ML-r2SCAN+rVV10 gives C14H12N2S4 (P21/c) a predicted band gap volume deformation potential of 1.12 eV. ML-r2SCAN+rVV10 gives Au(001) in contact with Ti2N(111) (remark: this method failed a lab check) a work of adhesion (limited to the metal's work of cohesion) of 2.81 J/m². ML-r²SCAN gives HoPtGe2 (Pnma) a figure of merit ρλ along the optimal transport axis of 16.2 ×10⁻¹⁶ Ω m². ML-r²SCAN gives Sr6ScGa(BO3)6 (R-3) an energy separation between the two highest valence bands of 0.001 eV. ML-r²SCAN predicts that the (101) face of S2Si (I4/mcm) has an azimuthally averaged tensile surface stress of 0.01 N/m. ML-r²SCAN predicts that FeCoGe2 (R-3m) has a C33 of 275 GPa. ML-r2SCAN+rVV10 predicts that BaSn2Sb2 (Pnma) has a C13 of 21 GPa. ML-r2SCAN+rVV10 predicts that YCr2Al5O12 (I-42d) has an energy change from FM to the most stable non-FM ordering of -5 meV per magnetic atom.